Estimated by a model fitted to DFT

Formula; Theory; Interface separation energy [J m-2]
YSe(100)/NiS(02-21) junction; ML-estimated r2SCAN+rVV10; 2.12
I4/mmm HfH2(112) on P6/mmm HfB2(10-11); ML-estimated r2SCAN+rVV10; 2.59